ML-r²SCAN predicts that Sn$_2$MgCaO$_6$ (space group I$\bar{4}$m2, tetragonal) has a maximum longitudinal piezoelectric coefficient e$_{33}$* of 0.4 C m⁻².

ML-r2SCAN+rVV10 and r2SCAN gives KCuGa2Te4 (space group P3) a maximum longitudinal piezoelectric coefficient e$_{33}$* of 0.1 C m⁻².

ML-r2SCAN+U and HSE06 predicts that SnMnLaBaO$_6$ (space group P1, triclinic) has a maximum longitudinal piezoelectric coefficient e$_{33}$* of 0.4 C m⁻².

ML-r²SCAN predicts that ordered Cd$_{0.5}$Zn$_{0.5}$SiAs$_2$ (space group I$\bar{4}$, tetragonal) has a maximum longitudinal piezoelectric coefficient e$_{33}$* of 0.1 C m⁻².

ML-r²SCAN gives aluminate sodalite Al$_6$Sr$_4$O$_{12}$Se a maximum longitudinal piezoelectric coefficient e$_{33}$* of 0.5 C m⁻².

ML-r²SCAN predicts that CuBe2InS4 (space group C2) has a maximum longitudinal piezoelectric coefficient e$_{33}$* of 0.2 C m⁻².

ML-r2SCAN+U and HSE06 gives MoCrLaBaO$_6$ (space group Pc, monoclinic) a maximum longitudinal piezoelectric coefficient e$_{33}$* of 0.2 C m⁻².

ML-r²SCAN predicts that BaSc2TiO6 (space group R3) has a maximum longitudinal piezoelectric coefficient e$_{33}$* of 1.2 C m⁻².

ML-r²SCAN predicts that AlAs$_2$ (space group I4$_1$22, tetragonal) has a maximum longitudinal piezoelectric coefficient e$_{33}$* of 0.0 C m⁻².

ML-r2SCAN+rVV10 and r2SCAN gives Be$_2$MgSe$_3$ (space group Cc, monoclinic) a maximum longitudinal piezoelectric coefficient e$_{33}$* of 0.1 C m⁻².

ML-r2SCAN+rVV10 and r2SCAN gives tetragonal Ag4CeTe4 (space group I-42m) a maximum longitudinal piezoelectric coefficient e$_{33}$* of 0.2 C m⁻².

ML-r²SCAN gives Ti$_5$Ba$_6$OS$_{15}$ (space group C222$_1$, orthorhombic) a maximum longitudinal piezoelectric coefficient e$_{33}$* of 0.2 C m⁻².